Compound  Symmetry  Functional  Estimated band gap [eV]
HfNbNi$_2$ intermetallic  R-3m, No. 166  ML-DFT (r2SCAN)  0.00
lanthanum magnesium nickel arsenide La$_2$MgNi$_3$As$_4$  P-4m2, No. 115  ML-DFT (r2SCAN)  0.00
Y$_2$MgPt$_4$Ga$_3$ intermetallic  P-4m2, No. 115  ML-DFT (r2SCAN)  0.00
KTlInSe5  I4/mcm  ML-r2SCAN+rVV10  0.00
scandium aluminum tantalum oxide Sc$_3$AlTa$_4$O$_{16}$  P-1, No. 2  ML-r2SCANh  5.01
SrGe(SbO$_4$)$_2$  P-3, No. 147  ML-DFT (r2SCAN)  2.90
LaCuTeSe3  Pnma  ML-r2SCAN+rVV10  0.70
calcium cerium oxide CaCeO$_3$  Pnma, No. 62  ML-r2SCAN+rVV10  2.51
Mn2RuRh4Sb  Pmmn  ML-DFT (r2SCAN)  0.00
LaCo$_2$Sn$_2$ intermetallic  P2$_1$/m, No. 11  ML-DFT (r2SCAN)  0.00
iron bismuth iridium oxide Fe$_2$BiIrO$_6$  P-3m1, No. 164  ML-DFT (r2SCAN)  0.09
Sc2Ta2Ti6C2N7  P3m1  ML-DFT-PBEsol  0.00
Ba3YIn2O4  P-42m  ML-DFT-PBEsol  0.00
aluminum vanadium carbide Al$_{10}$V$_{10}$C$_{19}$  R-3m, No. 166  ML-DFT (r2SCAN)  0.00
gallium boride Ga$_2$B  P2$_1$/c, No. 14  ML-DFT (r2SCAN)  0.00
Y$_2$OS$_2$  Cmc2$_1$, No. 36  ML-DFT (r2SCAN)  2.71